Estimated by a model fitted to DFT

1. monoclinic ZrO2 (space group P21/c), Cr_i defect next to the Ta-on-Zr substitution: estimated HSE06 (remark: shallow levels aren't counted) transition level for +1/0 relative to the VBM 4.32 eV